Na3Cu3As2 (space group R-3m), Cu on Na's site, in the growth that favours it most
functional: ML-r²SCAN with HSE06 band edges
remark: further charges may be stable
formation energy with the Fermi level at midgap: 0.74 eV

Ag4 Pb3 Rb4 S2 Se6(010) (space group P1, no. 1), from the bulk band edges
functional: ML-DFT-r2SCAN
ionization potential: 4.41 eV

Ag2 Ba1 Ge1 Se4 (space group P3_121, no. 152)
functional: ML-r²SCAN and r²SCAN+rVV10
static εr: 11.8

barium rhodium copper arsenide Ba2Rh4CuAs3 (space group P-4m2, no. 115)
functional: ML-DFT-r2SCAN
incompressibility: 108 GPa

interface of AlAsP (P fraction 0.4375) with AlGaP (Al fraction 0.3125) on GaAs(001)
functional: ML-HSE06 + spin-orbit coupling
remark: this method failed a lab check
CBO (Al0.3125Ga0.6875P − AlAs0.5625P0.4375): 0.06 eV

interface of Ba0.5Sr0.5ZrO3 with PbZr0.25Sn0.75O3 on Ba0.5Sr0.5ZrO3(001)
functional: an ML model of a dielectric-dependent hybrid + spin-orbit coupling
remark: this method failed a lab check
VBO (Ba0.5Sr0.5ZrO3 − PbZr0.25Sn0.75O3): -0.87 eV

Al1 B1 Li4 N2 (space group I-4m2, no. 119)
functional: ML-DFT-r2SCAN
incompressibility: 78 GPa

silver bismuth palladium oxide AgBi5PdO12 (space group I4/mmm, no. 139), (111)-oriented surface
functional: ML-DFT-r2SCAN
γ_surf: 0.55 J/m2

Ba(110) coating on LiTaO3(10−10) (lithium niobate type)
functional: ML-r²SCAN+rVV10
remark: this method failed a lab check
interface separation energy: 1.32 J/m2

titanium platinum aluminum antimonide Ti2Pt2AlSb (space group I-42d, no. 122)
functional: ML-DFT-r2SCAN
static εr: 23.3

Ca2 Hf2 Mg1 N6 Na4 (space group C2/m, no. 12), temperature: 300
functional: ML-DFT-r2SCAN
r2SCAN-BTE orientationally averaged lattice thermal conductivity at 300 K in the isotopically pure limit: 5.6 W/m·K

yttrium palladium germanide Y3Pd4Ge4 (space group Immm, no. 71)
functional: ML-DFT-r2SCAN
plasma frequency: 3.36 eV

cubic SrHg(110)/rhombohedral NaYS2(10-11)
functional: ML-r²SCAN+rVV10 with HSE06 band edges
remark: this method failed a lab check
n-type Schottky barrier height: 0.26 eV

Mo-Ni compound Mo3Ni (space group P4/nmm, no. 129), (118)-oriented surface
functional: ML-DFT-r2SCAN
workfunction: 4.32 eV

O3 Sb1 Y1(11-20) (space group R3m, no. 160)
functional: ML-DFT-r2SCAN
ionization potential: 5.32 eV

rhombohedral Sr2NI(10-14) on ε-ZnO2H2(101)
functional: ML-r²SCAN+rVV10 with HSE06 band edges
VBO (Sr2NI − ZnO2H2): 3.03 eV

Zr4SeS7 (space group P3m1)
functional: ML-DFT-r2SCAN
mh*: 0.87 m0

YIr2/AlGaN2(10-10) interface
functional: ML-r²SCAN with HSE06 band edges
remark: this method failed a lab check
n-type Schottky barrier height: 2.44 eV

La-Ir-Zn compound La2Ir2Zn3 (space group C2/m, no. 12)
functional: ML-DFT-r2SCAN
plasma frequency: 3.56 eV

beryllium zinc cadmium oxide Be3ZnCdO5 (space group I-4, no. 82)
functional: ML-DFT-r2SCAN
ion-clamped dielectric constant (r²SCAN): 3.68

Cs3Ti9In2GaSn12 (space group P3m1)
functional: ML-r²SCAN+rVV10
formation enthalpy: -0.30 eV per atom

amorphous C68Si12B20 at 2.701 g/cm³
functional: ML-r²SCAN+rVV10
remark: a learned potential made the glass
formation energy: 0.47 eV per atom

Ag1 Au1 B1 Pd1 Zn1 (space group C2/m, no. 12)
functional: ML-DFT-r2SCAN
plasma frequency: 5.30 eV

strontium cadmium antimonide SrCd2Sb2 (space group P2/c, no. 13), T = 300 K
functional: ML-r²SCAN+rVV10
κ_lat without phonon-isotope scattering: 1.27 W/m·K

Ti-Ni-Ir-Pt compound TiNiIrPt (space group P4/mmm, no. 123), (100)-oriented surface
functional: ML-RPBE
nitrogen adsorption energy calculated with the RPBE functional: -0.55 eV

yttrium lutetium platinum oxide Y7LuPt4O20 (space group P4/mcc, no. 124), T = 300 K
functional: ML-DFT-r2SCAN
κ_lat without phonon-isotope scattering: 5.1 W/m·K

Re(0001) on Ni2Si(100) (Co2Si structure)
functional: ML-r²SCAN+rVV10
remark: this method failed a lab check
interface separation energy: 4.38 J/m2

Er4 Ga3 Gd1 O12 (space group R32, no. 155), T = 300 K
functional: ML-DFT-r2SCAN
κ_lat without phonon-isotope scattering: 3.4 W/m·K

titanium manganese boride TiMnB (space group P-62m, no. 189)
functional: ML-DFT-r2SCAN
predicted E_gap: 0.00 eV

Y3Ru in contact with a-HfO2
functional: ML-DFT-r2SCAN
remark: a learned potential made the glass; this method failed a lab check
effective work function: 3.27 eV

Sr3PbBr8 (space group P-1), (2-11) surface
functional: ML-DFT-r2SCAN
ionization potential: 6.92 eV

tungsten diselenide (space group R3m, no. 160), interstitial Se diffusion, path: the easiest
functional: ML-HSE06 on a learned potential's paths
migration barrier: 0.30 eV